Properties predicted by machine learning for possibly hypothetical materials

Q: What does ML-r2SCAN+U give for the (10-1) face of monoclinic Cu2VO3(PO4) (Cm, #8)?
A: The ionization potential (IP) is 7.83 eV.

Task: estimate the ML-r2SCAN+rVV10 result for the (100) surface of AlNbMoO7 (P41).
Answer: ionization potential (IP) 8.11 eV